At the ML-r2SCAN level, Ba1 Bi1 Ga1 O4 (P2_1/m, #11) shows an average electron effective mass of 1.17 m₀. According to ML-PBEsol, Ge1 Pa1 (Pnma, #62) has a predicted Eg of 0.00 eV. At the ML-HSE06+SOC level, the AlSb0.0625As0.9375/MgSe0.875S0.125 interface grown on InP(001) (remark: this method failed a lab check) shows a band offset VBM(AlAs0.9375Sb0.0625) − VBM(MgS0.125Se0.875) of 1.76 eV. According to ML-HSE06, W_{Hf} in Hf1 Se2 (P-3m1, #164) (remark: further charges may be stable) has a (0/1-) CTL above the VBM of 0.91 eV. At the ML-HSE06 level, Cl2 O8 Sr1 (Fddd, #70) shows a predicted Eg of 7.97 eV. At the ML-PBEsol level, Mo1 N3 Pd1 Sc3 Ti1 (P4/nmm, #129) shows a predicted Eg of 0.00 eV. At the ML-r2SCAN level, Ca2 Cu3 Sn1 (P6_3/mmc, #194) shows an ωp of 3.51 eV. At the ML-r2SCAN level, La3 Ni1 Ru8 (R-3m, #166) shows a B0 of 162 GPa.